ML estimates for materials that may not exist.

[ML-DFT (r2SCAN)] Re3Cr electrode on a-ZrO2 (remark: a learned potential made the glass): unrelaxed work of separation = 3.03 J/m2
[ML-DFT (r2SCAN)] largely disordered Tl3Pd electrode on a-HfO2, interfacial oxygen 2 nm⁻² (remark: a learned potential made the glass): unrelaxed work of separation = 1.53 J/m2
[ML-DFT (r2SCAN)] Cr3Mo electrode on a-SiO2 (remark: a learned potential made the glass): unrelaxed work of separation = 1.80 J/m2
[ML-DFT (r2SCAN)] PdAl electrode on a-Al2O3 (remark: a learned potential made the glass): unrelaxed work of separation = 1.38 J/m2
[ML-DFT (r2SCAN)] largely disordered BeW electrode on a-Al2O3 (remark: a learned potential made the glass): unrelaxed work of separation = 2.85 J/m2
[ML-DFT (r2SCAN)] crystalline Ir3Hf electrode on a-HfO2, interfacial oxygen 4.5 nm⁻² (remark: a learned potential made the glass): unrelaxed work of separation = 3.75 J/m2
[ML-DFT (r2SCAN)] AuZr electrode on a-SiO2 (remark: a learned potential made the glass): unrelaxed work of separation = 1.39 J/m2
[ML-DFT (r2SCAN)] Sr3Ir on amorphous HfO2 (remark: a learned potential made the glass): unrelaxed work of separation = 2.40 J/m2
[ML-DFT (r2SCAN)] YCa electrode on a-HfO2 (remark: a learned potential made the glass): unrelaxed work of separation = 3.27 J/m2
[ML-DFT (r2SCAN)] Ir3Be electrode on a-ZrO2 (remark: a learned potential made the glass): unrelaxed work of separation = 2.69 J/m2
[ML-DFT (r2SCAN)] largely disordered Zn3Ir electrode on a-ZrO2 (remark: a learned potential made the glass): unrelaxed work of separation = 1.54 J/m2
[ML-DFT (r2SCAN)] crystalline Lu3Mo electrode on a-HfO2 (remark: a learned potential made the glass): unrelaxed work of separation = 4.25 J/m2
[ML-DFT (r2SCAN)] MoPb electrode on a-HfO2 (remark: a learned potential made the glass): unrelaxed work of separation = 0.31 J/m2
[ML-DFT (r2SCAN)] AuIr electrode on a-Al2O3, interfacial oxygen 7 nm⁻² (remark: a learned potential made the glass): unrelaxed work of separation = 1.84 J/m2
[ML-DFT (r2SCAN)] Ta3Cd on amorphous Al2O3 (remark: a learned potential made the glass): unrelaxed work of separation = 1.37 J/m2
[ML-DFT (r2SCAN)] BeRh electrode on a-Al2O3 (remark: a learned potential made the glass): unrelaxed work of separation = 2.20 J/m2
[ML-DFT (r2SCAN)] largely disordered Y3Tl electrode on a-Al2O3 (remark: a learned potential made the glass): unrelaxed work of separation = 4.06 J/m2
[ML-DFT (r2SCAN)] largely disordered NiZr electrode on a-ZrO2, interfacial oxygen 2 nm⁻² (remark: a learned potential made the glass): unrelaxed work of separation = 4.28 J/m2
[ML-DFT (r2SCAN)] Ag electrode on a-SiO2 (remark: a learned potential made the glass): unrelaxed work of separation = 0.19 J/m2
[ML-DFT (r2SCAN)] largely disordered BeZn electrode on a-Al2O3 (remark: a learned potential made the glass): unrelaxed work of separation = 2.13 J/m2
[ML-DFT (r2SCAN)] Bi3Ni electrode on a-Al2O3 (remark: a learned potential made the glass): unrelaxed work of separation = 0.16 J/m2
[ML-DFT (r2SCAN)] largely disordered PbW on amorphous HfO2 with 2 O/nm² between them (remark: a learned potential made the glass): unrelaxed work of separation = 1.47 J/m2
[ML-DFT (r2SCAN)] W3Si electrode on a-HfO2 (remark: a learned potential made the glass): unrelaxed work of separation = 2.08 J/m2
[ML-DFT (r2SCAN)] Co3Pb on amorphous SiO2 (remark: a learned potential made the glass): unrelaxed work of separation = 0.04 J/m2